Neural-network predictions for possibly hypothetical materials.

When La2Sm2Mg3Zn4Rh3 in R-3m is calculated with ML-r²SCAN, the average interband dielectric loss factor ε″ over the 800–2500 nm band is 41.6.
When a-Te70Se19Ge11 is calculated with ML-r²SCAN+rVV10 (remark: a learned potential made the glass), the bond length (mean) is 2.681 angstrom.
When monoclinic Zr6MoAl5 in #10 is calculated with ML-r²SCAN, the smallest principal value of unscreened ħω_p is 2.12 eV.
When orthorhombic K2CdSiZn2S2 in #42 is calculated with ML-r²SCAN, the largest shear component of the piezoelectric strain tensor is 13.6 pC/N.
We ran ML-HSE on monoclinic Ag2MgHfO4 in #10 and found that its magnetic moment per atom is 0.000 μB/atom.
We ran ML-r²SCAN+rVV10 and r²SCAN on monoclinic InI3 in #12 and found that its e⁻ polaron binding energy is 34 meV.
We ran ML-r²SCAN+rVV10 on a Pm-3m KTaO3(110)/Fm-3m Ba2MgWO6(110) junction and found that its d_min (film–substrate) is 2.01 angstrom.
When a Bi atom occupying a Se lattice site in triclinic TeSeO5 in #2 (in the growth that favours it most) is calculated with ML-r²SCAN with HSE06 band edges (remark: further charges may be stable), the formation energy E_f of the defect with charge +1 for a Fermi level at the top of the valence band is 0.71 eV.